# Output of a DFT surrogate for possibly hypothetical materials (not simulated directly)

Calculations on CsTh2P3 in P63/mmc with ML-HSEsol yield an estimated E_g (with SOC) of 1.24 eV. Calculations on BrO12Sr6 in R-3, No. 148 with ML-r²SCAN yield an estimated E_g (with SOC) of 0.31 eV. Calculations on PSc3Te in P2_1/m, No. 11 with ML-r²SCAN yield an estimated E_g (with SOC) of 0.00 eV. Calculations on Cs2NaInSb2 in P-1 with ML-r2SCAN+rVV10 yield an estimated E_g (with SOC) of 0.98 eV. With ML-HSE, we obtain for Ag2ZnSBr2 in Cmc21 an estimated E_g (with SOC) of 2.53 eV. With ML-r²SCAN, we obtain for Al2Ir2Pd in Cmc2_1, No. 36 an estimated E_g (with SOC) of 0.00 eV. Calculations on NaAsF6 (sodium hexafluoroarsenate) in C2/m, No. 12 with ML-HSE yield an estimated E_g (with SOC) of 8.03 eV. With ML-r²SCAN, we obtain for AuGa7Sc10 in P-31m, No. 162 an estimated E_g (with SOC) of 0.00 eV. With ML-r²SCAN, we obtain for Fe5Sc6W in Cmmm, No. 65 an estimated E_g (with SOC) of 0.00 eV. With ML-HSE, we obtain for Fr2CsInF6 in Fm-3m an estimated E_g (with SOC) of 7.35 eV. Calculations on ordered Sr0.5Ca0.5CrO4 in P-3m1, No. 164 with ML-HSE yield an estimated E_g (with SOC) of 4.00 eV. With ML-HSE, we obtain for AgCl4CsCu in I-4, No. 82 an estimated E_g (with SOC) of 1.78 eV. With ML-HSE, we obtain for Ce3O4Te2 in I4/mmm, No. 139 an estimated E_g (with SOC) of 0.35 eV. Calculations on GeS5TaTl in P-1, No. 2 with ML-GW (G0W0@r2SCAN) yield an estimated E_g (with SOC) of 1.71 eV. Calculations on H7IrMg2 in R-3m, No. 166 with ML-HSE yield an estimated E_g (with SOC) of 4.65 eV. Calculations on Mn2AlGaCu2 in P-62m with ML-r²SCAN yield an estimated E_g (with SOC) of 0.00 eV.